Estimates, from a fitted model

ML-estimated band gap [eV]
Si₀.₉₅Ge₀.₀₅Hg₂Se₄, 1.6
Cd0.98Mn0.02Cl2, 5.7
TaCsTe₂O₇, 3.9
BH6C3O9, 4.9
NaGaTe₂O₆, 4.2
Ge₀.₇₉Sn₀.₂₁O₂, 4.3
Zn₁.₆Cd₀.₄PN₃, 3.3
Sc₀.₈₅Y₀.₁₅CrN₂, 1.3
La₂Ga₀.₃₃SbSe₂S₃, 1.5
Be2CO4, 7.8
MnNiW₃O₈, 1.5
Ce₂Br₅, 2.3
ZnGaCo0.05Cr0.95O4, 3.3
Al₀.₂₇Ga₀.₇₃P, 2.3
Nd0.96Ho0.04ZnAsO (P4/nmm), 1.9
Sm₂SI₂O₁₁, 4.5